Q: What does ML-r2SCAN with HSE06's shift give for amorphous lithium germanium oxide (Ge/(Li+Ge) = 0.18) (remark: a learned potential made the glass; this method failed a lab check)?
A: The predicted optical band gap E<sub>g</sub> from the Tauc plot is 4.54 eV.